# ML estimates for real and hypothetical materials (not first-principles results)

BaPd5Cu6 (Cmmm) was studied in ML-r2SCAN, where its interband ε2 (1.5 eV) equals 23.3.
Within ML-r2SCAN, Ni2Pt4AgSi3 (I-4m2, No. 119) is found to have an interband ε2 (1.5 eV) of 23.9.